Approximate values from a learned model for real and hypothetical materials (not simulated directly)

[ML-r2SCAN meta-GGA] TaFeCoMn in Pmmm, neutral manganese vacancy (V_Mn), in the manganese-rich limit: formation energy E_f = 2.05 eV
[ML-r2SCAN meta-GGA] As₃Si₄ in C2/m, neutral arsenic vacancy (V_As), in the arsenic-rich limit: formation energy E_f = 2.70 eV
[ML-r2SCAN meta-GGA] CaCrO₄ in P2₁/c, neutral chromium vacancy (V_Cr), in the chromium-rich limit: formation energy E_f = 10.38 eV
[ML-r2SCAN meta-GGA] CrRu2O6 in C2/c, neutral O vacancy, O-rich: formation energy E_f = 3.04 eV
[ML-r2SCAN meta-GGA] Nd₄In₄Bi₄Te₉O₉ in Pbam, neutral oxygen vacancy (V_O), in the oxygen-rich limit: formation energy E_f = 4.39 eV
[ML-r2SCAN meta-GGA] GdAs in F-43m, neutral arsenic vacancy (V_As), in the arsenic-rich limit: formation energy E_f = 4.01 eV
[ML-r2SCAN+rVV10] Ba2PdTiO6 in Fm-3m, neutral O vacancy, O-rich: formation energy E_f = 1.86 eV
[ML-r2SCAN+U] VO(SO₄)·6H₂O in P-1, neutral oxygen vacancy (Vac_O), in the oxygen-rich limit: formation energy E_f = 2.60 eV
[ML-r2SCAN meta-GGA] SrNb₂O₆ in Pbam, neutral oxygen vacancy (V_O), in the oxygen-rich limit: formation energy E_f = 5.63 eV
[ML-r2SCAN meta-GGA] Lu₃BiO₆ in R-3, neutral oxygen vacancy (V_O), in the oxygen-rich limit: formation energy E_f = 4.86 eV
[ML-r2SCAN meta-GGA] Gd₄Au₂O₉ in Pbcn, neutral oxygen vacancy (V_O), in the oxygen-rich limit: formation energy E_f = 2.43 eV
[ML-r2SCAN meta-GGA] Na2BaTi2Si4O14 in Ima2, neutral O vacancy, O-rich: formation energy E_f = 5.50 eV
[ML-r2SCAN+U] Gd2Mo3O12 in P-421m, neutral O vacancy, O-rich: formation energy E_f = 4.91 eV
[ML-r2SCAN meta-GGA] ZnWSiN4 in Cmcm, neutral N vacancy, N-rich: formation energy E_f = 1.99 eV
[ML-r2SCAN meta-GGA] GaTi₂TaO₈ in Pc, neutral oxygen vacancy (V_O), in the oxygen-rich limit: formation energy E_f = 5.27 eV
[ML-r2SCAN+U] NaW₆S₈O₈ in Pbam, neutral tungsten vacancy (V_W), in the tungsten-rich limit: formation energy E_f = 4.89 eV